{"formula": "La2Zr2O7 pyrochlore", "case": "migration of the O interstitial, ion charge: -2, path: the easiest", "xc": "ML-HSE06 on a learned potential's paths", "diffusion barrier [eV]": 2.04}
{"formula": "K2SnTe4Se2", "sg": "P-1", "xc": "ML-r2SCAN and r2SCAN+rVV10", "static dielectric constant": 14.3}
{"formula": "Zr2O3", "sg": "Fdd2", "case": "neutral Zr vacancy (VZr), Zr-rich conditions", "xc": "ML-r²SCAN", "E_f [eV]": 2.02}
{"formula": "Ni2Ge2H2O5", "sg": "I-42m", "xc": "ML-r2SCAN+U and HSE06", "static dielectric constant": 6.05}
{"formula": "BaRaMn2F12", "sg": "P3_2", "xc": "ML-r²SCAN", "predicted E_g [eV]": 3.32}
{"formula": "Ni2Au", "sg": "P-3", "case": "(10-12) facet", "xc": "ML-r²SCAN", "work function Φ [eV]": 4.81}
{"formula": "MgAlMo5O15", "sg": "P-1", "xc": "ML-r2SCAN+U", "remark": "without LO-TO splitting", "top zone-centre optical mode [1/cm]": 905}
{"formula": "Cs5LiAl4Sb3As3", "sg": "Ibca", "xc": "ML-r²SCAN", "remark": "without LO-TO splitting", "top zone-centre optical mode [1/cm]": 386}
{"formula": "a-Si0.59Y0.41O0.993N0.535", "xc": "ML-r²SCAN", "remark": "a learned potential made the glass", "per-atom formation energy [eV/atom]": -2.59}
{"formula": "In0.75Ga0.25As0.8125P0.1875/In0.875Al0.125As on In0.375Ga0.625As(001)", "xc": "ML-HSE06 with spin–orbit coupling", "remark": "this method failed a lab check", "valence band step from In0.875Al0.125As to In0.75Ga0.25As0.8125P0.1875 [eV]": -0.07}
{"formula": "amorphous Ni86B11Co3 alloy", "xc": "ML-r²SCAN", "remark": "a learned potential made the glass", "mass density [g/cm³]": 8.72}
{"formula": "Rb2Cu2Si8Se19", "sg": "P2_1/m", "xc": "ML-r2SCAN+U", "predicted E_g [eV]": 0.64}